Estimated by a model fitted to DFT

At the ML-estimated DFT-HSE06 level, the Ge_La–Mg_La center in A-La₂O₃ shows a binding energy (positive if they attract) (Ge_La(-1) + Mg_La(-1) → Ge_La–Mg_La(-2)) of 0.15 eV.
According to surrogate DFT-HSE06, the Nb_Ga–Ti_Ga center in alpha-GaN has a binding energy (positive if they attract) (Nb_Ga(0) + Ti_Ga(0) → Nb_Ga–Ti_Ga(0)) of 0.4 eV.
At the ML-estimated DFT-HSE06 level, the v_Si–Crᵢ center in diamond cubic Si shows a binding energy (positive if they attract) (v_Si(-1) + Cr_i(+1) → v_Si–Cr_i(0)) of 2.44 eV.
According to ML-DFT-HSE06, the N_O–Si_Zn center in GaInO₄Zn [P2/m, no. 10] (ordered alloy) has a binding energy (positive if they attract) (N_O(+2) + Si_Zn(+2) → N_O–Si_Zn(+4)) of -0.96 eV.